compound & symmetry & theory & mean lattice thermal conductivity with one isotope of each element at 300 K by the Boltzmann equation in r2SCAN [W/(m K)] \\
\hline
K$_{2}$Ta$_{4}$BiSbO$_{15}$ & #123 & ML-r²SCAN & 2.50 \\